Estimates for ideal, clean interfaces

We ran ML-predicted r2SCAN+rVV10 on a film of TbZn(100) [Pm3̄m] on Xe(100) [Fm3̄m] (remark: this method failed a lab check: work of separation) and found that its ideal work of separation (W_sep) is 0.36 J/m^2.

When Cr(110) on Al-terminated Ta₂AlC(0001) is calculated with ML-predicted r2SCAN+rVV10 (remark: this method has passed no lab check, and failed one on pairs that react), the separation work is 3.74 J/m^2.